Surrogate-model predictions (not first-principles results)

TaRhGe (Pmm2) was studied in ML-r2SCAN, quasi-harmonic to first order, where its mean linear thermal expansion at 300 K by r2SCAN equals 6.7 10⁻⁶/K. Within ML-r2SCAN, quasi-harmonic to first order, SbRu (P-31m) is found to have a mean linear thermal expansion at 300 K by r2SCAN of 8.4 10⁻⁶/K. ErPSe2S2 (I41/acd) was studied in ML-r2SCAN+rVV10, quasi-harmonic to first order, where its mean linear thermal expansion at 300 K by r2SCAN equals 13.1 10⁻⁶/K. Nb3S (P42/nbc) was studied in ML-r²SCAN, where its mean linear thermal expansion at 300 K equals 8.0 ppm/K. Within ML-r2SCAN+rVV10, AuCu3S2 (P1) is found to have a mean linear thermal expansion at 300 K of 12.8 ppm/K. Within ML-r2SCAN, quasi-harmonic to first order, chromium monotelluride (Fm-3m) is found to have a mean linear thermal expansion at 300 K by r2SCAN of 16.7 10⁻⁶/K. Within ML-r2SCAN, quasi-harmonic to first order, NbYC2 (R-3m) is found to have a mean linear thermal expansion at 300 K by r2SCAN of 7.7 10⁻⁶/K. Sr2Mn(BO3)2 (C2/m) was studied in ML-r2SCAN, quasi-harmonic to first order, where its mean linear thermal expansion at 300 K by r2SCAN equals 12.8 10⁻⁶/K. Within ML-r2SCAN, quasi-harmonic to first order, scandium pyrogermanate (C2/c) is found to have a mean linear thermal expansion at 300 K by r2SCAN of 2.6 10⁻⁶/K. Within ML-r2SCAN+rVV10, quasi-harmonic to first order, NaGaSe2 (P-4) is found to have a mean linear thermal expansion at 300 K by r2SCAN of 17.6 10⁻⁶/K. Within ML-r2SCAN+rVV10, Al4MgHfTeS8 (P21/c) is found to have a mean linear thermal expansion at 300 K of 8.8 ppm/K. Within ML-r2SCAN, quasi-harmonic to first order, ZnSiAsP (I212121) is found to have a mean linear thermal expansion at 300 K by r2SCAN of 5.9 10⁻⁶/K. Mn2InCoMo (Pnma) was studied in ML-r²SCAN, where its mean linear thermal expansion at 300 K equals 12.9 ppm/K. Ag2Te3 (Immm) was studied in ML-r2SCAN, quasi-harmonic to first order, where its mean linear thermal expansion at 300 K by r2SCAN equals 21.7 10⁻⁶/K. Within ML-r2SCAN, quasi-harmonic to first order, GaBe2Ir5Hf2 (P4/mbm) is found to have a mean linear thermal expansion at 300 K by r2SCAN of 7.3 10⁻⁶/K. Within ML-r²SCAN, Lu3YO6 (Ia-3) is found to have a mean linear thermal expansion at 300 K of 6.4 ppm/K.